Machine-learned estimates follow: all values approximate what the named method would give, and none is a calculation or measurement. Some random noise has been added.

Property: E_b (energy cost of separating the pair) for neutral defects; system: F on Ge's site next to Na on Ge's site in zinc-blende SiGe (F-43m, an ordered alloy); surrogate HSE06 value: 2.9 eV.
Based on surrogate r2SCAN+rVV10, the relaxed work of separation (cost per unit area of detaching the film, with the impurity on the more favourable face) for Si-terminated La₂SiO₅(010) coated with Ru(0001), with 8.1e14 atoms/cm² of O at the boundary (remark: this method failed a lab check: a work of adhesion's change between two substrates) is estimated at 0.7 J/m².
The E_bind for neutral defects (isolated defects minus complex) that surrogate HSE06 assigns to substitutional B complexed with substitutional vanadium in α-germanium is about 1.0 eV.
This section concerns a single Zr interstitial at the interface of Ir₂Si on SiGe(110) (remark: an idealized interface), whose segregation energy (best interface site versus semiconductor bulk, negative values favour pile-up) in surrogate r2SCAN is -2.4 eV.
Q: What is the surrogate HSE06 binding energy (positive if they attract) (between neutral defects) for Li on B's site next to interstitial Mo in h-BN (P63/mmc)? A: 6.21 eV.
For Ge_B-Be_B in c-BN, the binding energy (positive if they attract) (between neutral defects) at the surrogate HSE06 level of theory is 4.8 eV.
For the (Ru(i) + Br(C)) complex in 3C-SiC, surrogate HSE06 gives the binding energy (positive if they attract) (between neutral defects) as 1.3 eV.
